Q: What does ML-r2SCAN give for YRhAuGa (F-43m, no. 216)?
A: The K/G is 7.7.

Task: estimate the ML-r²SCAN+U shifted to the HSE06 gap result for MgNi₃Si₄O₁₂ (C2, no. 5).
Answer: zero-frequency electronic birefringence Δn(0) 0.024

Q: What does ML-r²SCAN+rVV10 shifted to the HSE06 gap give for Ca₄P₂BrF (P1, no. 1)?
A: The birefringence value (Δn) at λ = 589 nm is 0.12.

Q: What does ML-r2SCAN give for Zn₂IrCu (P2₁/m, no. 11)?
A: The lowest bulk plasmon energy is 15 eV.

Q: What does ML-r2SCAN give for Li₁₂Sn₃HgRu₉ (P4/mmm, no. 123)?
A: The Young's modulus is 106 GPa.

Task: estimate the ML-r2SCAN result for Ba4Sn2F (I4/mmm).
Answer: imaginary part of the interband dielectric function at 0.75 eV 8

Q: What does ML-r2SCAN give for K₂Hf(NH₂)₆ (P1, no. 1)?
A: The vt is 1.8 km s⁻¹.

Task: estimate the ML-r²SCAN+rVV10 result for Ba₃AlVS₇ (Pnma, no. 62).
Answer: energy separation between the two highest valence bands 0.00 eV